ML-HSE06 + SOC predicts that an In<sub>0.375</sub>Ga<sub>0.625</sub>As<sub>0.5</sub>P<sub>0.5</sub>/In<sub>0.6875</sub>Al<sub>0.125</sub>Ga<sub>0.1875</sub>As<sub>0.5</sub>P<sub>0.5</sub> heterostructure grown on GaAs<sub>0.6</sub>P<sub>0.4</sub>(001) (remark: this method failed a lab check) has a conduction band step from the first layer to the second layer of -0.1 eV.
ML-HSE06 + SOC predicts that an AlSb<sub>0.875</sub>As<sub>0.125</sub>/Al<sub>0.4375</sub>Ga<sub>0.5625</sub>As<sub>0.4375</sub>Sb<sub>0.5625</sub> heterostructure grown on InAs(110) (remark: this method failed a lab check) has a conduction band step from the first layer to the second layer of -0.5 eV.
ML-HSE06 + SOC predicts that a GaSb<sub>0.0625</sub>As<sub>0.9375</sub>/Ga<sub>0.75</sub>Al<sub>0.25</sub>As heterostructure grown on GaAs(001) (remark: this method failed a lab check) has a conduction band step from the first layer to the second layer of 0.2 eV.
ML-HSE06 + SOC gives a Ga<sub>0.25</sub>Al<sub>0.75</sub>As/Mg<sub>0.8125</sub>Zn<sub>0.1875</sub>S heterostructure grown on InP(001) (remark: this method failed a lab check) a conduction band step from the first layer to the second layer of 0.1 eV.
ML-HSE06 + SOC gives a GaSb<sub>0.1875</sub>P<sub>0.8125</sub>/AlSb<sub>0.0625</sub>P<sub>0.9375</sub> heterostructure grown on GaAs(110) (remark: this method failed a lab check) a conduction band step from the first layer to the second layer of -0.4 eV.
ML-HSE06 + SOC predicts that a Mg<sub>0.6875</sub>Cd<sub>0.3125</sub>S/Mg<sub>0.125</sub>Zn<sub>0.875</sub>Te heterostructure grown on InAs(110) (remark: this method failed a lab check) has a conduction band step from the first layer to the second layer of 0.9 eV.
ML-HSE06 + SOC predicts that an InP<sub>0.9375</sub>As<sub>0.0625</sub>/magnesium sulfide heterostructure grown on ZnTe(001) (remark: this method failed a lab check) has a conduction band step from the first layer to the second layer of 1.1 eV.
ML-HSE06 + SOC gives a Ga<sub>0.9375</sub>Al<sub>0.0625</sub>As/Mg<sub>0.8125</sub>Hg<sub>0.1875</sub>S heterostructure grown on GaAs(001) (remark: this method failed a lab check) a conduction band step from the first layer to the second layer of -0.2 eV.